Predictions of a model fitted to DFT for possibly hypothetical materials (not first-principles results).

Q: What does ML-r²SCAN give for MoNi₃Si₂ (space group Imm2, #44)?
A: The phonon-limited resistivity at 300 K is 53 μΩ cm.

Q: What does ML-GGA-PBEsol give for V₂CrBe (space group Fm3̄m, #225)?
A: The phonon-limited resistivity at 300 K is 30.5 μΩ cm.

Q: What does ML-r²SCAN give for Rb7Cu23NiTe14Au9 (space group P1)?
A: The phonon-limited resistivity at 300 K is 80 μΩ cm.

Task: estimate the ML-GGA-PBEsol result for IrAl₅ (space group I4/mcm, #140).
Answer: phonon-limited resistivity at 300 K 57 μΩ cm

Q: What does ML-r²SCAN give for Nb₂CGe (space group P6₃/mmc, #194)?
A: The phonon-limited resistivity at 300 K is 22.4 μΩ cm.

Task: estimate the ML-GGA-PBEsol result for MgRuAl11 (space group C2/m).
Answer: phonon-limited resistivity at 300 K 18.6 μΩ cm

Q: What does ML-GGA-PBEsol give for La2YMg2 (space group R-3m)?
A: The phonon-limited resistivity at 300 K is 96 μΩ cm.

Q: What does ML-r²SCAN give for La₃Ga₄Br (space group I4/mcm, #140)?
A: The phonon-limited resistivity at 300 K is 61 μΩ cm.